Surrogate-model predictions (not first-principles results).

[ML-DFT (r2SCAN)] ZrIrMnSn in F-43m: reflectance (λ = 550 nm) = 43.9 %
[ML-DFT (r2SCAN)] Ir4ZnSi3 in R3: shear wave velocity = 2.41 km s⁻¹
[ML-r2SCAN+rVV10] La8Dy4Ti4As2S3 in R3m: energy of cohesion = 5.16 eV atom⁻¹
[ML-DFT (r2SCAN)] TcAlSi2 in P21/m: total DOS at the Fermi energy = 0.179 per eV per atom
[ML-DFT (r2SCAN)] Na3Eu4H9O4 in R3: DOS spin polarization at EF = 100 %
[ML-DFT (r2SCAN)] VIr2Pt in I-4m2: θD = 418 K
[ML-DFT (r2SCAN)] GaAl2P3 in Cm: density of states effective mass of holes = 1.46 mₑ
[ML-r2SCAN+rVV10] Rb2CuBr4 in P4/mmm: bulk modulus −V(∂P/∂V) = 12 GPa
[ML-r2SCAN+U] Na6MnF8 in Immm: energy difference from the first conduction band to the next with the same spin = 2.29 eV
[ML-HSE06 + SOC] interface of MgS1−xSex (x = 0.125) with InxGa1−xP (x = 0.625), pseudomorphic on GaAs(001): estimated energy gap of In0.625Ga0.375P = 1.75 eV
[ML-DFT (r2SCAN)] SbOs4Ir12 in Cm: opaque-surface solar absorptance α_sol = 29.9 %
[ML-DFT (r2SCAN)] Nb3Ga2S in P63/mmc: ε2^inter(1.5 eV) = 28.4